Surrogate-model predictions

HfO2 (P21/c), Ni migration by the interstitial mechanism, monoclinic, charge +1 by ML-estimated r2SCAN => hopping barrier for long-range diffusion 2.7 eV
4H-SiC (P63mc), C_Si-Cl_i pair by ML-HSE06 => binding energy (positive if they attract) (C_Si(0) + Cl_i(-1) → C_Si–Cl_i(-1)) 0.92 eV